Output of a DFT surrogate (not calculations)

According to ML-HSE06 hybrid DFT, C5H5BaF4GaNO in No. 57 has a predicted E_gap of 4.59 eV. At the ML-HSE06 hybrid DFT level, K6CdTe4 in No. 186 shows a predicted E_gap of 2.47 eV. At the ML-r2SCAN meta-GGA level, crystalline AgMo in contact with a-ZrO2, interfacial oxygen 2 nm⁻² (remark: a learned potential made the glass) shows an ideal work of separation with unrelaxed surfaces of 2.17 J m⁻². According to ML-r2SCAN+rVV10 with HSE06 band edges, monoclinic HfS3(001)/cubic CdTe(100) has a valence band offset Ev(HfS3) − Ev(CdTe) of -1.56 eV.